Neural-network predictions for known or invented materials (not simulated directly):

We ran ML-r²SCAN on C6H6LiNO4 in P21/c (remark: without LO-TO splitting) and found that its highest zone-center phonon is 3471 cm⁻¹.

We ran ML-r²SCAN on orthorhombic InAgSc₄O in Cmcm, No. 63 and found that its predicted band gap is 0.00 eV.

We ran ML-r2SCAN with hybrid band edges on a Si channel with an a-Tm₀.₇Si₀.₃O₁.₆₅ dielectric (remark: a learned potential made the glass; this method failed a lab check; 4f levels left out) and found that its electron barrier is 1.97 eV.

When IrTe₂/monolayer MoSe₂ is calculated with ML-r2SCAN+rVV10 with HSE06 band edges (remark: this method failed a lab check), the electron barrier is 0.98 eV.

We ran ML-r²SCAN on a film of NbC on InP(001) and found that its interface energy is 0.65 J/m².

When In3Ga3As2P4 in I-42d is calculated with ML-r²SCAN, the electronic permittivity is 10.3.

When amorphous Si₂₂.₂Sc₁₆.₈O₄₃.₉N₁₇.₁ is calculated with ML-r²SCAN (remark: a learned potential made the glass), the predicted gap with tail states is 3.23 eV.

When Pt(001) on BaWO₄(101) is calculated with ML-r2SCAN+rVV10 with HSE06 band edges, the electron barrier is 3.26 eV.